compound; space group; case; functional; remark; trap level E_t − E_v (1+/0) [eV]
AlNbMoO7; P41; O vacancy; ML-HSE06; further charges may be stable; 3.77
magnesium mercury zinc sulfide (Mg2HgZnS4); I-42m; La_Mg center; ML-r²SCAN+rVV10 with HSE06 band edges; further charges may be stable; 2.72
potassium sodium telluride (KNaTe); Pnma; Ni_Na center; ML-HSE06; further charges may be stable; 1.22
RaMo4O8(PO4)2; I-42m; F_O center; ML-r²SCAN with HSE06 band edges; further charges may be stable; 1.25
InGaN2; I-42d; interstitial Zn; ML-HSE06; further charges may be stable; 1.51
Bi2AlCrO6; R3; N on O's site; ML-r²SCAN with HSE06 band edges; further charges may be stable; 0.68
BaLaAuS3; Cmcm; Zr on La's site; ML-r²SCAN with HSE06 band edges; further charges may be stable; 1.94
calcium gallium arsenide (Ca5Ga2As6); Pbam; Sn_As center; ML-r²SCAN with HSE06 band edges; further charges may be stable; 0.06
gallium lanthanum nitride (GaLa3N4); Cm; N_La center; ML-HSE06; further charges may be stable; 1.01
Al2Cu2Se3Te; C2; substitutional dysprosium impurity at the copper site; ML-HSE06; "further charges may be stable; 4f levels left out"; 1.52
barium calcium sulfide (BaCa5S6); C2/m; La_Ca center; ML-HSE06; further charges may be stable; 3.24
calcium bismuth chloride (Ca2BiCl); P2_1/c; Bi_i center; ML-r²SCAN+rVV10 with HSE06 band edges; further charges may be stable; 0.55